Machine-learning estimates, not calculations

[ML-estimated r²SCAN+rVV10] P42/mnm MgSb2O6(001) on P213 RuSi(100): separation work = 3.59 J/m^2
[ML-estimated r²SCAN+rVV10] hexagonal ThNi2(0001) on top of hexagonal Zn(0001): separation work = 3.14 J/m^2
[ML-estimated r²SCAN+rVV10] hexagonal Sc2O2S(0001) on top of rhombohedral SbI3(0001): separation work = 0.25 J/m^2
[ML-estimated r²SCAN+rVV10] monoclinic MoO2(010) on top of TiO2(100) [P42/mnm] (remark: this method failed a lab check: work of separation): separation work = 1.98 J/m^2
[ML-estimated r²SCAN+rVV10] hexagonal Ti2GaN(0001) on top of orthorhombic BaPd(111): separation work = 2.66 J/m^2
[ML-estimated r²SCAN+rVV10] cubic Pd3Sn(111) on top of tetragonal FePd(001): separation work = 3.6 J/m^2
[ML-estimated r²SCAN+rVV10] cubic ZrN(100) on top of cubic NbO(100): separation work = 2.47 J/m^2
[ML-estimated r²SCAN+rVV10] Pm-3m Cu3Au(100) on I4/mmm TiH2(112): separation work = 2.32 J/m^2
[ML-estimated r²SCAN+rVV10] Cu(111) on Sb2O3(100) (valentinite structure) (remark: this method failed a lab check: a work of adhesion's change between two substrates): ideal work of separation (W_sep) = 0.49 J/m^2
[ML-estimated r²SCAN+rVV10] orthorhombic Sr2Sn(100) on top of orthorhombic Ca3Ti2O7(110): separation work = 1.16 J/m^2
[ML-estimated r²SCAN+rVV10] Ce(001)/LaAlO3(10−14) interface (remark: this method failed a lab check: a work of adhesion's change between two substrates): ideal work of separation (W_sep) = 2.15 J/m^2
[ML-estimated r²SCAN+rVV10] Ccce AuSn4(001) on P42/mnm TaO2(100): separation work = 0.5 J/m^2
[ML-estimated r²SCAN+rVV10] tetragonal ZrS(001) on top of cubic PrHg(111): separation work = 1.07 J/m^2
[ML-estimated r²SCAN+rVV10] P42/mnm MoO2(001) on Pm-3m HfRu(100): separation work = 4.39 J/m^2
[ML-estimated r²SCAN+rVV10] cubic ThRh3(111) on top of cubic CoGa(111): separation work = 3.95 J/m^2
[ML-estimated r²SCAN+rVV10] trigonal Ta2N(11-2-1) on top of hexagonal Ru(0001): separation work = 4.91 J/m^2
[ML-estimated r²SCAN+rVV10] Cu(111)/TaB(101) interface (remark: this method has passed no lab check, and failed one on pairs that react): ideal work of separation (W_sep) = 3.3 J/m^2
[ML-estimated r²SCAN+rVV10] orthorhombic Cu2GeTe3(101) on top of cubic Co2MnSn(111): separation work = 2.68 J/m^2
[ML-estimated r²SCAN+rVV10] cubic NaI(100) on top of rhombohedral Ga3PO7(11-20): separation work = 1.06 J/m^2
[ML-estimated r²SCAN+rVV10] I4/mcm V5Si3(101) on P-4m2 InGaAs2(100) [zincblende (110)] (remark: this method failed a lab check: work of separation): separation work = 2.33 J/m^2
[ML-estimated r²SCAN+rVV10] P63/mmc Hf(10-10) on P4/nmm CuMnAs(100): separation work = 3.19 J/m^2
[ML-estimated r²SCAN+rVV10] Pnnm InS(010) on F-43m CdSe(110): separation work = 0.65 J/m^2
[ML-estimated r²SCAN+rVV10] cubic Cu3Au(111) on top of tetragonal WSi2(110): separation work = 3.26 J/m^2
[ML-estimated r²SCAN+rVV10] rhombohedral Bi3Se4(0001) on top of hexagonal TaSi2(0001): separation work = 1.36 J/m^2
[ML-estimated r²SCAN+rVV10] tetragonal TaAs(001) on top of orthorhombic YCuS2(100) (remark: this method failed a lab check: work of separation): separation work = 1.84 J/m^2
[ML-estimated r²SCAN+rVV10] Fm-3m Cu(111) on P-4m2 HgCdTe2(112) [zincblende (110)] (remark: this method failed a lab check: work of separation): separation work = 1.25 J/m^2
[ML-estimated r²SCAN+rVV10] orthorhombic ZrSi2(001) on top of cubic V(110): separation work = 3.96 J/m^2
[ML-estimated r²SCAN+rVV10] rhombohedral PtCoO2(0001) on top of hexagonal Ti2AlC(0001): separation work = 7.48 J/m^2
[ML-estimated r²SCAN+rVV10] Ga(010)/HfC(001) interface (remark: this method has passed no lab check, and failed one on pairs that react): ideal work of separation (W_sep) = 2 J/m^2
[ML-estimated r²SCAN+rVV10] tetragonal MgF2(100) on top of cubic ZnS(110): separation work = 0.31 J/m^2
[ML-estimated r²SCAN+rVV10] I-42m Cu2CdSnS4(001) on Fm-3m NaCl(100): separation work = 0.35 J/m^2
[ML-estimated r²SCAN+rVV10] cubic Nb3Au(111) on top of tetragonal TaO2(100): separation work = 2.49 J/m^2